Machine-learning estimates, not calculations

ML-estimated HSE06 run on θ-Al2O3, Ti atom occupying an Al site beside C at an Al site finished: binding energy (positive if they attract) (C_Al(-1) + Ti_Al(-1) → C_Al–Ti_Al(-2)) = 0.89 eV
estimated HSE06 run on 4H-SiC, P on C's site next to a vacancy of Si finished: E_B (neutral) = 4.29 eV
estimated r2SCAN run on Si (Fd-3m), I on Si moving with a neighbouring V_Si, q = +2, diamond-cubic finished: migration enthalpy = 1.95 eV
estimated HSE06 run on rutile TiO2, substitutional La on the Ti site paired with an interstitial Cl atom at nearest-neighbour distance finished: complex binding energy for total charge -2 = 0.27 eV
ML-predicted HSE06 run on beta-Si3N4, nearest-neighbor pair of a Fe interstitial and C replacing a Si atom (remark: shallow levels aren't counted) finished: +1/0 charge-state transition energy above the VBM = 2.64 eV
surrogate HSE06 run on HfZrO4 (Pc), nearest-neighbour pair of the B-on-Zr substitution and the Si-on-Hf substitution, an ordered alloy finished: neutral binding energy = 0.87 eV
ML-predicted HSE06 run on wurtzite BeO, Ge_Be-Si_Be complex finished: energy gain upon Ge_Be(0) + Si_Be(0) → Ge_Be–Si_Be(0) = 0.96 eV
surrogate r2SCAN run on crystalline InGaZnO4, with Ga and Zn ordered in rows, interstitially diffusing Ar carrying total charge 0 finished: activation energy for migration = 1.09 eV
estimated HSE06 run on Cu2O, Pt interstitial in the +2 charge state, cuprite finished: kinetic barrier to long-range diffusion = 1.08 eV
surrogate HSE06 run on baddeleyite-type HfO2, nearest-neighbor pair of nitrogen substituting for oxygen and substitutional arsenic on the oxygen sublattice (remark: shallow levels aren't counted) finished: position of the 0/-2 level above the VBM = 3.16 eV
ML-estimated HSE06 run on cubic BN, nearest-neighbor pair of a Cr interstitial and a Si atom occupying a B site (remark: shallow levels aren't counted) finished: thermodynamic +3/+2 level above the valence band = 1.43 eV
ML-predicted HSE06 run on β-Ga2O3 (C2/m), P_Ga-O_i pair (remark: shallow levels aren't counted) finished: transition level above valence band (+2/0) = 2.24 eV
ML-HSE06 run on wurtzite AlN (P63mc), nearest-neighbour configuration of a vacancy on the Al sublattice and a vacant Al site (remark: shallow levels aren't counted) finished: energy of the 0/-1 transition above the valence band top = 2.09 eV
estimated HSE06 run on α-quartz SiO2 (P3221), As_Si-N_i pair finished: binding energy for As_Si(+1) + N_i(+2) → As_Si–N_i(+3) = -2.21 eV
ML-HSE06 run on diamond-cubic Ge (Fd-3m), Pt on Ge's site next to interstitial Mn finished: binding energy (positive if they attract) (Pt_Ge(0) + Mn_i(+1) → Pt_Ge–Mn_i(+1)) = 1.13 eV
estimated HSE06 run on bixbyite Sc2O3, C_O-N_O complex (remark: shallow levels aren't counted) finished: energy of the +3/+2 transition above the valence band top = 3.21 eV
surrogate HSE06 run on zinc-blende GaAs, Cd on Ga's site next to interstitial H finished: pair binding energy at total charge 0 = 0.71 eV
ML-estimated HSE06 run on zircon, ZrSiO4, one Se atom in place of a host O atom and Zn substituting for Si side by side finished: binding energy (positive if they attract) (between neutral defects) = 2.69 eV
estimated r2SCAN run on zinc-blende GaP, C on P moving with a neighbouring V_P with charge 0 finished: long-range migration barrier = 2.62 eV
ML-HSE06 run on tetragonal SrTiO3, Cd_Sr-Cl_i complex finished: energy released by the reaction Cd_Sr(0) + Cl_i(+1) → Cd_Sr–Cl_i(+1) = 0.27 eV
ML-estimated HSE06 run on zinc-blende ZnTe, substitutional S on the Te sublattice diffusing with a Te vacancy in the 0 charge state finished: diffusion barrier = 1.99 eV
ML-HSE06 run on diamond (C), substitutional Sc on the C site directly beside the P-on-C substitution (remark: shallow levels aren't counted) finished: transition level below conduction band (+1/0) = 3.88 eV
ML-estimated HSE06 run on YOF (R-3m), diffusing Au interstitials in the +3 charge state, rhombohedral finished: migration barrier = 1.96 eV
surrogate HSE06 run on zircon-type HfSiO4, first-neighbour pair formed by a single Be atom replacing Hf and a single Sr atom replacing Si finished: neutral binding energy = 3.21 eV